A (0 1 0) slab of monoclinic GaNb₃N₆ in P2₁/m (from the bulk band edges) was studied in ML-DFT-r2SCAN, where its ionization energy equals 5.52 eV.
Within ML-DFT-HSE06, a (1 0 0) slab of tetragonal CaGa₂GeN₄ in I4̄2m (from the bulk band edges) is found to have an ionization energy of 5.83 eV.
Within ML-DFT-r2SCAN, a (101̄1) slab of hexagonal BiCuO₂ in P6₃/mmc (from the bulk band edges) is found to have an ionization energy of 4.07 eV.
Within ML-DFT-HSE06, a (1 1 1̄) slab of monoclinic Gd₃Lu₁₃O₂₄ in C2 (from the bulk band edges) is found to have an ionization energy of 6.46 eV.
A (101̄0) slab of hexagonal Ca₂TeSe in P6₃/mmc (from the bulk band edges) was studied in ML-DFT-HSE06, where its ionization energy equals 5.17 eV.
A (1 1 1̄) slab of monoclinic YTaO₄ in C2/c (from the bulk band edges) was studied in ML-DFT-HSE06, where its ionization energy equals 6.44 eV.
A (1 0 1) slab of triclinic Y₂TiO₅ in P1 (from the bulk band edges) was studied in ML-DFT-HSE06, where its ionization energy equals 6.93 eV.
Within ML-r²SCAN+rVV10, a (0 1 0) slab of orthorhombic BaCaZnP₂ in Cmc2₁ (from the bulk band edges) is found to have an ionization energy of 2.44 eV.
Within ML-DFT-r2SCAN, a (2 1 1) slab of cubic Sr₃WO₆ in Fm3̄m (from the bulk band edges) is found to have an ionization energy of 5.05 eV.
Within ML-r²SCAN+rVV10, the (130) surface of C6H8CdClO3P in C2/c (from the bulk band edges) is found to have an ionization energy of 6.76 eV.
Within ML-r²SCAN+rVV10, a (1 0 1) slab of orthorhombic Li₂MoS₄ in Pnma (from the bulk band edges) is found to have an ionization energy of 6.36 eV.
The (001) surface of BeGeP2 in I-42d (from the bulk band edges) was studied in ML-DFT-r2SCAN, where its ionization energy equals 5.66 eV.
Within ML-DFT-HSE06, a (101̄2) slab of trigonal Ac₂SeSF₂ in P3̄m1 (from the bulk band edges) is found to have an ionization energy of 5.39 eV.
The (11-20) surface of KNa2Ni3H9 in P63/mmc (from the bulk band edges) was studied in ML-r²SCAN+U+rVV10, where its ionization energy equals 4.35 eV.
A (0 0 1) slab of orthorhombic PbLaAgSe₂S in Cmcm (from the bulk band edges) was studied in ML-r²SCAN+rVV10, where its ionization energy equals 5.17 eV.
The (30-31) surface of Ag2MnSiSe4 in P-6m2 (from the bulk band edges) was studied in ML-DFT-HSE06, where its ionization energy equals 5.76 eV.
Within ML-DFT-HSE06, a (0 0 1) slab of tetragonal P₃O₆(AsO₄) in P4̄m2 (from the bulk band edges) is found to have an ionization energy of 10.03 eV.
Within ML-DFT-HSE06, the (110) surface of GaVO4 in I41md (from the bulk band edges) is found to have an ionization energy of 8.41 eV.
Within ML-r²SCAN+rVV10, the (010) surface of Cs2Ge2TeSe6 in P21212 (from the bulk band edges) is found to have an ionization energy of 4.77 eV.
Within ML-DFT-r2SCAN, a (1 0 1) slab of tetragonal SrKSeF in P4/nmm (from the bulk band edges) is found to have an ionization energy of 4.11 eV.
A (0 0 1) slab of tetragonal SrCu₂O₄ in I4₁/a (from the bulk band edges) was studied in ML-DFT-r2SCAN, where its ionization energy equals 5.40 eV.
A (1 0 2) slab of orthorhombic Ba₅GeN₂ in Pnma (from the bulk band edges) was studied in ML-DFT-r2SCAN, where its ionization energy equals 2.09 eV.
Within ML-DFT-HSE06, a (0 1 0) slab of triclinic Zr₃(BiS₄)₄(S₂)₂ in P1̄ (from the bulk band edges) is found to have an ionization energy of 6.04 eV.
The (010) surface of BeMgGe2O6 in C2/c (from the bulk band edges) was studied in ML-DFT-r2SCAN, where its ionization energy equals 7.69 eV.